formula & space group & method & remark & result \\
\hline
I4/mmm Ca4P2O(001) on P-1 Ca2V2O7(001) & - & ML-r²SCAN+rVV10 with HSE06 band edges & - & valence band offset Ev(Ca4P2O) − Ev(Ca2V2O7) 3.7 eV \\
melt-quenched amorphous Se-Si-Ge (27 at.% Si and 12 at.% Ge, balance Se) & - & ML-r²SCAN+rVV10 & a learned potential made the glass & formation energy per atom (E_form) -0.3 eV per atom \\
orthorhombic Fe3Al2Si4(001)/monoclinic BaTi2O5(10-1) interface & - & ML-r²SCAN+rVV10 & this method failed a lab check & interfacial work of separation 2.1 J/m2 \\
Nd2PbS2I4 & R-3m & ML-HSE06 & - & ion-clamped dielectric constant 5.1 \\